# Approximate values from a learned model for possibly hypothetical materials (not simulated directly)

Crystal & Space group & Theory & Energy offset between the first and second valence bands [eV] \\
\hline
Mg6Te3H10C3O16 & No. 36 & ML-r²SCAN+rVV10 & 0.003 \\